Machine-learning estimates, not calculations

According to surrogate r²SCAN+rVV10, a Pbam Ti9Se2(100)/Pm-3m TmAu(110) stack has a work of separation of 2.8 J/m². According to surrogate r²SCAN+rVV10, a Fm-3m NdSb(100)/Pm-3n W(100) stack has a work of separation of 2.5 J/m².